Surrogate-model predictions

## beta-silicon carbide, pair made of substitutional lutetium on the silicon site and substitutional chromium on the carbon site
surrogate HSE results
binding energy Eb (> 0 is attractive) for Cr_C⁺ + Lu_Si⁻ → (Cr_C–Lu_Si)⁰: 1.07 eV

## cubic zinc sulphide, pair made of substitutional carbon on the sulfur site and substitutional beryllium on the zinc site
ML-estimated HSE results
binding energy Eb (> 0 is attractive) for neutral pair from neutral constituents: 0.32 eV

## rutile tin dioxide (space group #136), pair made of substitutional tantalum on the tin site and substitutional iodine on the oxygen site
surrogate HSE results
binding energy Eb (> 0 is attractive) for I_O³⁺ + Ta_Sn⁺ → (I_O–Ta_Sn)⁴⁺: -0.71 eV

## gallium nitride (GaN), pair made of substitutional scandium on the gallium site and substitutional phosphorus on the gallium site
estimated HSE results
binding energy Eb (> 0 is attractive) for neutral pair from neutral constituents: 0.42 eV